Estimates, from a fitted model

# ML-estimated bandgap [eV]; ML-estimated thermal conductivity [W/(m K)]; ML-estimated highest zone-centre phonon frequency [cm-1]; ML-estimated bulk modulus [GPa]; ML-estimated atomic volume [Å³]
BiSbAs<sub>0.06</sub>S<sub>2.94</sub> = 1.3 0.67 327 34.3 24.7
Sr<sub>3</sub>Al<sub>3</sub>O<sub>5</sub> = 1.8 3.0 703 99 14.99
CsCuSnSe3 = 1.2 0.54 248 22.5 30.2
Li0.5Zn1.3Ge0.7Ga0.5N3 (Cmc21) = 2.8 10 841 151 11.29
Ge2Bi2Te4S (R-3m) = 0.45 0.55 214 40.9 28.7
Ba<sub>8</sub>Zr<sub>2</sub>Te<sub>6</sub>Sn<sub>3</sub>S<sub>12</sub> = 1.4 0.58 373 36.8 30.3
Cs<sub>2</sub>LiAg<sub>3</sub>C<sub>6</sub>N<sub>6</sub> = 4.0 1.0 2254 18.4 22.5
CaNbPO<sub>2</sub> = 1.1 3.5 663 113 14.96
RbBr<sub>0.2</sub>Cl<sub>0.8</sub> = 7.7 2.0 131 16.2 36.9
Ga<sub>0.02</sub>Al<sub>0.98</sub>N (P6<sub>3</sub>mc) = 6.1 78 766 209 10.44
Tl<sub>2</sub>Re<sub>3</sub>S<sub>6</sub> = 0.8 2.2 417 42.2 21.5
CsGaO<sub>2</sub> = 4.9 3.1 734 69 18.28
CsH<sub>2</sub>(ClO<sub>3</sub>)<sub>3</sub> = 7.8 1.1 1715 13.8 15.43
Al<sub>0.07</sub>Ga<sub>1.93</sub>O<sub>3</sub> = 5.0 9 778 186 10.43
La3VSnS9 = 1.4 0.75 422 50 23.2
RuSi<sub>0.3</sub>Ge<sub>0.7</sub> = 0.20 5.3 392 187 13.79
Rb<sub>4</sub>Au<sub>9</sub>(BiO<sub>3</sub>)<sub>4</sub> = 2.2 0.75 621 37.1 19.68
In<sub>2</sub>SiCdSe<sub>6</sub> = 2.2 0.9 441 35.8 26.7
KCeAg<sub>4</sub>S<sub>4</sub> = 1.7 0.50 289 46.5 22.6
Ba<sub>0.8</sub>Sr<sub>0.2</sub>ZnSiS<sub>4</sub> = 4.0 1.0 570 40.3 23.8
Hf<sub>0.4</sub>Ba<sub>0.6</sub>O<sub>2</sub> (P4<sub>2</sub>/mnm) = 4.5 3.0 836 109 14.71
Na2Mg0.95Mn0.05O2 = 3.7 5.9 535 73 12.90
Na2Zn3Se4 = 2.8 1.4 254 36.5 23.0
MgGeNi<sub>2</sub>S<sub>4</sub> = 1.0 2.6 405 75 17.97